Machine-learning estimates for known or invented materials.

Compound & Space group & Functional & C$_{44}$ [GPa] \\
\hline
Sb4Mg3Zn & P4/mmm & ML-r2SCAN meta-GGA & 17.5 \\
Sr$_{4}$Ta$_{3}$Al$_{2}$Ge$_{8}$Pt$_{3}$ & Pmm2, #25 & ML-r2SCAN meta-GGA & 49.8 \\
AgSe6F5 & Cmcm & ML-r2SCAN+rVV10 & 5.3 \\
BaGe$_{2}$N$_{2}$ & P4$_{2}$mc, #105 & ML-r2SCAN meta-GGA & 48.4 \\
Ti$_{5}$LiSe$_{8}$ & C2/m, #12 & ML-r2SCAN meta-GGA & 38.4 \\
Al$_{7}$Ta$_{3}$Er$_{7}$Ge$_{8}$ & P1, #1 & ML-r2SCAN meta-GGA & 75.3 \\
C10H16O2S2 & C2/c & ML-r2SCAN+rVV10 & 5.9 \\
Rh$_{4}$Fe$_{2}$Al$_{10}$La$_{3}$Ca$_{2}$ & I$\bar{4}$2m, #121 & ML-r2SCAN meta-GGA & 43.6 \\
PtAl$_{4}$ZrLa & P4/nmm, #129 & ML-r2SCAN meta-GGA & 58.0 \\
ThVO4Br & C2/m & ML-r2SCAN+U & 18.4 \\
Ti$_{5}$N$_{3}$ & P6$_{3}$/mcm, #193 & ML-r2SCAN meta-GGA & 100.6 \\
NaNH2 & Fddd & ML-r2SCAN meta-GGA & 7.9 \\
Mn$_{2}$KF$_{5}$ & Pnma, #62 & ML-r2SCAN meta-GGA & 23.4 \\
Ni3Ag2Au5O10 & P-4m2 & ML-r2SCAN+U & 17.9 \\
Au$_{2}$Mg$_{4}$Sr & P4$_{2}$/mnm, #136 & ML-r2SCAN meta-GGA & 31.6 \\
Bi$_{2}$GaLa$_{8}$ & C2/m, #12 & ML-r2SCAN meta-GGA & 22.6 \\